{"formula": "La(111)/spinel-structured ZnAl₂O₄(001) stack", "xc": "ML-r2SCAN+rVV10 with HSE06 band edges", "electron barrier [eV]": 1.37}
{"formula": "Rh(001)/fluorite-structured CdF₂(110) stack", "xc": "ML-r2SCAN+rVV10 with HSE06 band edges", "electron barrier [eV]": 0.87}